Estimates, from a fitted model

Columns: ML-estimated static permittivity; ML-estimated bulk modulus [GPa]
Ca(AgO)₂ is 13.5 90
NaBiMo₃S₁₄W₃ is 15.5 55
CsGeAlO₄ is 6.7 46.1
EuYZn₂P₃ is 19.5 67
ZrFe₂Cl₁₀ is 6.5 13.8
CsCl0.98Br0.02 is 6.8 18.0
CsLiV2O6 is 10.2 26.5
Ce₁.₈₅La₀.₁₅Ru₂O₇ is 23.2 183
Cs₃P is 13.2 13.6
SrTaO₂As is 41.1 112
HfTaRhO₆ is 21.7 211
Ba₂Ta₈H₅NO₂₇ is 39.4 105
KCdAs is 13.9 31.3
NiGeP₂O₈ is 6.9 95
Pb₀.₃₂Ca₀.₀₈La₁.₂₅Ba₁.₃₅Cu₃O₇.₁ is 22.0 112
EuLu2S4 is 14.2 73
Sn₀.₆Ir₀.₄O₂ is 13.4 222
DyV₂O₄ is 12.8 168
Li7Co2O6 is 9.2 75
KCd(BrO₂)₃ is 7.4 26.6
I-42d NaGaSe2 is 9.9 31.1
ClNV is 11.2 37.7
ScBr₃ is 7.3 15.5
H₃LuAs₂O₈ is 7.8 68